Properties predicted by machine learning for materials that may not exist.

Formula	Symmetry	Functional	Average electron effective mass [m_e]
Ba$_{4}$SbAsI$_{2}$	P2/m	ML-r2SCAN+rVV10	0.44
SrGaPO	P6$_{3}$mc	ML-r2SCAN	0.30
Sr$_{2}$CaO$_{3}$	Cmc2$_{1}$	ML-r2SCAN	0.48
Si$_{6}$H$_{16}$ClN	P31c	ML-r2SCAN+rVV10	1.07
Al$_{2}$CuTiO$_{6}$	P2$_{1}$/m	ML-r2SCAN	5.9
RaSrLaSbO$_{6}$	P2$_{1}$	ML-r2SCAN	0.53
SrInAlSe$_{4}$	P4/nbm	ML-r2SCAN+rVV10	0.31
BaCd$_{4}$Si$_{2}$Sn$_{4}$P$_{10}$	I-4	ML-HSE06 with spin-orbit coupling where it matters, over all directions	0.33
K$_{3}$NdP$_{2}$S$_{8}$	P2$_{1}$/c	ML-r2SCAN+rVV10	1.27
Sr2PaSb3	C2/m	ML-r2SCAN+rVV10	2.04
KNaTeSO$_{5}$	P4mm	ML-r2SCAN	0.79
MgGa2GeN4	Pmn21	ML-r2SCAN	0.222
N$_{16}$Br$_{14}$F$_{2}$O$_{3}$S	P1	ML-r2SCAN+rVV10	5.5
BaLuSbO$_{6}$	P-31c	ML-r2SCAN	1.76
Ga$_{4}$CON$_{2}$	C222	ML-r2SCAN, without spin-orbit coupling, over all directions	0.209
RbGaAsP$_{2}$O$_{8}$(OCl)	P2$_{1}$/c	ML-r2SCAN	0.74
BiPd$_{2}$F$_{11}$	Aea2	ML-r2SCAN	1.54
calcium wolframate	C2/m	ML-r2SCAN	2.28
PdF2	C2/c	ML-r2SCAN+rVV10	2.24
Ag$_{2}$Mn$_{3}$Br$_{8}$	R-3m	ML-r2SCAN+U+rVV10	0.33
Na$_{2}$CaSbH	Pnma	ML-r2SCAN	0.61
caesium tetrachloroaluminate	Pmn2$_{1}$	ML-r2SCAN+rVV10	0.44
Fe$_{3}$GeCl$_{4}$OF$_{3}$	Pmn2$_{1}$	ML-r2SCAN+U	21.1
SrGe2(AsO4)2	P-1	ML-r2SCAN+U	1.27